Machine-learning estimates, not calculations

Calculations on a P–Ti defect pair (P_O–Ti_Hf) in monoclinic HfO₂ [P2₁/c] with ML-HSE06 yield a binding energy (positive if they attract) (P_O(-1) + Ti_Hf(0) → P_O–Ti_Hf(-1)) of 0.74 eV.